Surrogate-model predictions

monoclinic ZrO2 (space group P21/c), Zn on Zr's site next to interstitial O | surrogate HSE06 | binding energy (positive if they attract) (Fermi level at the host's own trapped hole's level): 0.82 eV
diamond-cubic Ge, Al substituting for Ge next to substitutional Zn on the Ge sublattice | ML-HSE06 | complex binding energy, Al_Ge(-1) + Zn_Ge(-2) → Al_Ge–Zn_Ge(-3): -0.93 eV
wurtzite AlN, As_Al substitutional defect paired with Li occupying one Al site at nearest-neighbour distance | ML-HSE06 | binding energy for all-neutral constituents: 5.75 eV
hexagonal La2O3, Li_i defect and a single Ge atom replacing La side by side | surrogate HSE06 | binding energy (positive if they attract) (between neutral defects): 2.88 eV
InGaZnO4 (space group P2/m), Ge_Ga-Nb_In complex, an ordered alloy | ML-estimated HSE06 | binding energy (positive if they attract) (Fermi level at the valence band's top): -0.51 eV
diamond cubic Si (space group Fd-3m), Bi on Si's site next to interstitial Cl | estimated HSE06 | binding energy of the pair in charge state +2: -0.37 eV
rutile GeO2, C occupying one O site paired with one La atom in place of a host Ge atom at nearest-neighbour distance | estimated HSE06 | binding energy of the neutral pair: 2.26 eV
zinc-blende GaAs, Al on Ga's site next to As on Ga's site | ML-estimated HSE06 | pair binding energy at total charge +1: 0.03 eV
Hf0.5Zr0.5O2 in hafnia's polar orthorhombic form, with Hf and Zr in alternate (001) planes, complex of phosphorus replacing a hafnium atom and an oxygen vacancy | surrogate HSE06 | fixed-charge binding energy for P_Hf(+1) + v_O(+2) → P_Hf–v_O(+3): 0.9 eV
cubic Y2O3, nearest-neighbor pair of a P_Y substitution and a Be atom occupying an Y site | ML-estimated HSE06 | binding energy of the pair in charge state -3: 0.4 eV
corundum (Al2O3), Be on Al's site next to C on O's site | estimated HSE06 | binding energy, neutral complex from neutral partners: 2.75 eV
2H-MoS2 (space group P63/mmc), Cu atom at an interstitial site next to interstitial Cu | estimated HSE06 | complex binding energy, Cu_i(+1) + Cu_i(+1) → Cu_i–Cu_i(+2): -0.2 eV
anatase TiO2, Mn on the Ti site paired with a F interstitial | ML-predicted HSE06 | binding energy for E_F pinned at the host's own trapped hole's level: -0.3 eV
α-quartz SiO2, Sc atom occupying a Si site beside Hf replacing a Si atom | ML-estimated HSE06 | binding energy when E_F lies at mid-gap: -0.19 eV
4H-SiC, nearest-neighbor pair of an extra, interstitial O atom and substitutional Te on the C sublattice | surrogate HSE06 | binding energy with the Fermi level at mid-gap: 0.45 eV
rock-salt MgO, interstitial K and the Al_Mg substitutional defect on neighbouring sites | ML-HSE06 | neutral complex dissociation energy: 0.06 eV
zinc-blende SiGe (space group F-43m), S on Ge's site next to a vacancy of Si, an ordered alloy | ML-HSE06 | binding energy of the pair in charge state +1: 2.08 eV
hafnon, HfSiO4, Mn on the Si site paired with a vacancy on the Si site | estimated HSE06 | binding energy (positive if they attract) (Mn_Si(0) + v_Si(-1) → Mn_Si–v_Si(-1)): 0.83 eV
zinc-blende InP (space group F-43m), Ga on P's site next to interstitial vanadium (V, which isn't a vacancy) | ML-predicted HSE06 | binding energy (positive if they attract) (Ga_P(+1) + vanadium_i(+2) → Ga_P–vanadium_i(+3)): 0.82 eV
HfO2 (space group Pca21), first-neighbour pair formed by one N atom in an interstitial position and F at a site normally held by O | surrogate HSE06 | complex binding energy, F_O(+1) + N_i(+3) → F_O–N_i(+4): -0.21 eV
tetragonal SrTiO3, Mg on Ti's site next to interstitial Ni | ML-predicted HSE06 | fixed-charge binding energy for Mg_Ti(-2) + Ni_i(+1) → Mg_Ti–Ni_i(-1): 0.33 eV
β-Ga2O3, interstitial copper beside substitutional molybdenum on the gallium sublattice | ML-estimated HSE06 | fixed-charge binding energy (q = -1): 0.47 eV
h-BN (space group P63/mmc), complex of Hf substituting for B and a V_N vacancy | estimated HSE06 | binding energy (positive if they attract) (between neutral defects): 4.89 eV
β-Si3N4, Hf_Si-Na_Si complex | ML-predicted HSE06 | complex binding energy for total charge +1: 0.61 eV